Cd3Cu5SnS10 (R-3m) by ML-DFT (r2SCAN) → shear modulus μ 20.5 GPa
Ba3SiBr2 (No. 71) by ML-r²SCAN+rVV10 → shear modulus μ 13.4 GPa
Y8Tl4Zn3Cu (No. 216) by ML-DFT (r2SCAN) → shear modulus μ 33.2 GPa
BaMg2InV (No. 15) by ML-DFT (r2SCAN) → shear modulus μ 19.0 GPa
Sc5HfC4 (No. 10) by ML-DFT (LDA) → shear modulus μ 74 GPa
Ag2BaGa2O2N2 (No. 84) by ML-DFT (r2SCAN) → shear modulus μ 35.9 GPa
Sc2Pb3TeO12 (Cmm2) by ML-DFT (r2SCAN) → shear modulus μ 69 GPa
SrGa2H2 (No. 194) by ML-DFT (r2SCAN) → shear modulus μ 44.2 GPa
Sr2CuAl9 (No. 123) by ML-DFT (r2SCAN) → shear modulus μ 42.7 GPa
ScAg10Zn2 (No. 2) by ML-DFT (r2SCAN) → shear modulus μ 26.9 GPa
SmFe6Ga6 (No. 71) by ML-DFT (r2SCAN) → shear modulus μ 73 GPa
CsBSe3 (No. 14) by ML-DFT (r2SCAN) → shear modulus μ 7.7 GPa